Estimated by a model fitted to DFT

surrogate r²SCAN+rVV10 gives rhombohedral HgIn(11-20) with an orthorhombic Pd2B(010) overlayer a work of separation W_sep of 2.34 J m⁻².
surrogate r²SCAN+rVV10 predicts that cubic ScPdSb(110) with an antifluorite K2S(110) overlayer has a work of separation W_sep of 0.84 J m⁻².
surrogate r²SCAN+rVV10 gives cubic GaAs(100) with a fluorite ThO2(110) overlayer a work of separation W_sep of 1.2 J m⁻².
surrogate r²SCAN+rVV10 gives Fm-3m CsF(100) on R3m MoS2(0001) a work of separation W_sep of 0.25 J m⁻².